These calculated values have been blurred a little, so none is exact

Calculations on the Sc$_\text{Hf}$-Si$_\text{Hf}$ complex in baddeleyite-type hafnium(IV) oxide with approximate HSE (remark: the host may rearrange around Sc_Hf(+1)) yield a pair binding energy (energy released on pairing) for Sc$_\text{Hf}^{•}$ + Si$_\text{Hf}^{•}$ ⇌ (Sc$_\text{Hf}$–Si$_\text{Hf}$)$^{••}$ of 0.39 eV.
With approximate HSE, we obtain for the P$_\text{C}$-Sc$_\text{Si}$ complex in 4H-carborundum a pair binding energy (energy released on pairing) for E$_F$ at the VBM of 0.8 eV.